Estimates for ideal, clean interfaces

ML-predicted r²SCAN+rVV10 predicts that a rhombohedral RbHoSe₂(0001)/trigonal Ag₂BaS₂(0001) stack has a work of separation of 0.7 J/m².
ML-predicted r²SCAN+rVV10 predicts that a trigonal TiSe₂(0001)/δ-TaNi₃(010) stack has a work of separation of 2.1 J/m².
ML-predicted r²SCAN+rVV10 predicts that an orthorhombic ScGe₂(021)/monoclinic TaSb₂(001) stack has a work of separation of 2.4 J/m².
ML-predicted r²SCAN+rVV10 predicts that a tetragonal V₃B₂(110)/orthorhombic Bi₂SiO₅(100) stack (remark: this method failed a lab check: work of separation) has a work of separation of 4.8 J/m².
ML-predicted r²SCAN+rVV10 gives a hexagonal Hf(101̄0)/orthorhombic ScAlN₂(010) [wurtzite (10-10)] stack (remark: this method failed a lab check: work of separation) a work of separation of 3.8 J/m².
ML-predicted r²SCAN+rVV10 predicts that Pm-3m Pd3Sn(111) on R-3 ZnSnF6(01-12) (remark: this method failed a lab check: work of separation) has a work of separation of 0.4 J/m².
ML-predicted r²SCAN+rVV10 gives a trigonal Sb₂Te(0001)/orthorhombic TlF(100) stack (remark: this method failed a lab check: work of separation) a work of separation of 0.3 J/m².
ML-predicted r²SCAN+rVV10 predicts that a ferroelectric orthorhombic HfO₂(110)/monoclinic HfS₃(001) stack has a work of separation of 0.7 J/m².
ML-predicted r²SCAN+rVV10 gives a tetragonal AlGaAs₂(100) [zincblende (110)]/monoclinic ZrSe₃(101) stack a work of separation of 0.5 J/m².
ML-predicted r²SCAN+rVV10 gives I4/mcm Mo5Ge3(100) on Fm-3m ThN(100) a work of separation of 2.6 J/m².
ML-predicted r²SCAN+rVV10 predicts that a tetragonal Ta₂B(101)/orthorhombic FeSe₂(010) stack (remark: this method failed a lab check: work of separation) has a work of separation of 3 J/m².
ML-predicted r²SCAN+rVV10 gives Pn-3m SiC2N4(110) on R-3m AgScO2(01-12) a work of separation of 0.5 J/m².